compound & space group & system & method & remark & result \\
\hline
magnesium oxide (MgO) & - & Cl-for-O substitution (Cl_O), Δμ at the growth limit of lowest defect ΔH_f & ML-r2SCAN with HSE06 band edges & further charges may be stable & formation energy for E_F in the middle of the band gap 1.83 eV \\
boron antimonide (BSb) & No. 216 & Be-for-B substitution (Be_B), Δμ at the growth limit of lowest defect ΔH_f & ML-r2SCAN with HSE06 band edges & further charges may be stable & formation energy for E_F in the middle of the band gap 0.11 eV \\
Y2ZnPdO6 & P21/c & Cl on O's site, in the growth that favours it most & ML-r2SCAN with HSE06 band edges & further charges may be stable & formation energy for E_F in the middle of the band gap 2.59 eV \\
gallium arsenide (GaAs) & No. 216 & Zn-for-Ga substitution (Zn_Ga), Δμ at the growth limit of lowest defect ΔH_f & ML-r2SCAN with HSE06 band edges & further charges may be stable & formation energy for E_F in the middle of the band gap -0.19 eV \\
silver indium telluride (AgInTe2) & No. 122 & F-for-Te substitution (F_Te) & an ML model of the study of a defect (r2SCAN+rVV10, against HSE06's band edges) & further charges may be stable & E_f(defect) at E_F = (E_V + E_C)/2 for the most favorable chemical potentials 1.62 eV \\
Ca3PbS4 & No. 11 & P-for-S substitution (P_S) & an ML model of the study of a defect (r2SCAN, against HSE06's band edges, with one trapped carrier's self-interaction removed) & further charges may be stable & E_f(defect) at E_F = (E_V + E_C)/2 for the most favorable chemical potentials 0.62 eV \\
Sb2Te2S & C2/m & S on Te's site, in the growth that favours it most & ML-r2SCAN+rVV10 with HSE06 band edges & further charges may be stable & formation energy for E_F in the middle of the band gap 0.08 eV \\
La4Si2O7Se3 & No. 141 & N-for-O substitution (N_O), Δμ at the growth limit of lowest defect ΔH_f & ML-r2SCAN with HSE06 band edges & further charges may be stable & formation energy for E_F in the middle of the band gap 0.13 eV \\
AsGa3S4 & No. 9 & Nb-for-As substitution (Nb_As), Δμ at the growth limit of lowest defect ΔH_f & ML-r2SCAN+rVV10 with HSE06 band edges & further charges may be stable & formation energy for E_F in the middle of the band gap 3.17 eV \\
Ag2ZrS3 & Cc & S vacancy, in the growth that favours it most & ML-r2SCAN+rVV10 with HSE06 band edges & further charges may be stable & formation energy for E_F in the middle of the band gap 1.91 eV \\
Al15Bi9Rh2O39 & P1 & Na on Al's site, in the growth that favours it most & ML-r2SCAN with HSE06 band edges & further charges may be stable & formation energy for E_F in the middle of the band gap 0.85 eV \\
GeSiO4 & No. 152 & interstitial Na atom (Na_i) & an ML model of the study of a defect (r2SCAN, against HSE06's band edges) & further charges may be stable & E_f(defect) at E_F = (E_V + E_C)/2 for the most favorable chemical potentials 0.06 eV \\
InAl3O6 & No. 2 & interstitial Al (Al_i), Δμ at the growth limit of lowest defect ΔH_f & ML-r2SCAN with HSE06 band edges & further charges may be stable & formation energy for E_F in the middle of the band gap 3.18 eV \\
K3VO3S & No. 11 & Sm-for-K substitution (Sm_K), Δμ at the growth limit of lowest defect ΔH_f & ML-r2SCAN with HSE06 band edges & further charges may be stable & formation energy for E_F in the middle of the band gap 0.55 eV \\
RbCr3Se3 & No. 176 & Tb-for-Cr substitution (Tb_Cr), Δμ at the growth limit of lowest defect ΔH_f & ML-r2SCAN+rVV10 with HSE06 band edges & further charges may be stable & formation energy for E_F in the middle of the band gap 1.93 eV \\
Mg2TeSe & No. 115 & Al-for-Mg substitution (Al_Mg), Δμ at the growth limit of lowest defect ΔH_f & ML-r2SCAN+rVV10 with HSE06 band edges & further charges may be stable & formation energy for E_F in the middle of the band gap -0.15 eV \\